Predictions of a model fitted to DFT for real and hypothetical materials (not simulated directly).

- Ca3 O6 W1 (space group Cc): ML-r²SCAN predicted bandgap volume deformation potential α_V -1.47 eV
- O8 Sr1 Ti4 (space group C2/m): ML-r²SCAN+U predicted bandgap volume deformation potential α_V 2.11 eV